Formula	Theory	Energy per unit interface area [J m-2]
ZnSe (001) with a Sc overlayer	ML-DFT-r2SCAN	-2.33
Zr2Ga on GaN(0001)	ML-DFT-r2SCAN	-1.28
diamond (110) with a Ni$_{5}$Ga$_{3}$ overlayer	ML-DFT-r2SCAN	4.01
YAu on Ga2AsP(001)	ML-DFT-r2SCAN	-0.53
V3Pd on GaAs(001)	ML-DFT-r2SCAN	0.61
SiGe (110) with a TiGa$_{3}$ overlayer	ML-DFT-r2SCAN	1.03
Zr2Rh on 6H-SiC(0001)	ML-DFT-r2SCAN	0.81
CdS (0001) with a TaRu overlayer	ML-DFT-r2SCAN	0.21
AlGaAs$_{2}$ (001) with a TiRe overlayer	ML-DFT-r2SCAN	0.52
ScB2 on Ga2AsP(001)	ML-DFT-r2SCAN	0.75
MnB on ZnTe(110)	ML-DFT-r2SCAN	2.65
RuZn3 on Si(110)	ML-DFT-r2SCAN	0.55
GaSb (001) with a NbC overlayer	ML-DFT-r2SCAN	1.14
BAs (110) with a Rh overlayer	ML-DFT-r2SCAN	0.23
AlAs (110) with an Y$_{5}$Si$_{3}$ overlayer	ML-DFT-r2SCAN	-0.47
CdTe (110) with a ReO$_{3}$ overlayer	ML-DFT-r2SCAN	-0.13
diamond (110) with a TaC overlayer	ML-DFT-r2SCAN	4.62
V on InGaAs2(001)	ML-DFT-r2SCAN	0.11
AlN (10$\bar{1}$0) with a Ti$_{3}$Au overlayer	ML-DFT-r2SCAN	1.68
InAlP$_{2}$ (110) with a Eu overlayer	ML-DFT-r2SCAN	-2.39
ZnO (0001) with a TaGe$_{2}$ overlayer	ML-DFT-r2SCAN	0.77
Tl on ZnTe(001)	ML-DFT-r2SCAN	0.17
ZnO (000$\bar{1}$) with a LaH$_{2}$ overlayer	ML-DFT-r2SCAN	-4.60
ZrCr2 on ZnTe(001)	ML-DFT-r2SCAN	0.38